Surrogate-model predictions

Formula; Functional; Ideal work of separation [J/m^2]
hexagonal Pd2Ge(10-10) on a rhombohedral HgIn(11-20) substrate; ML-estimated r2SCAN+rVV10; 2.03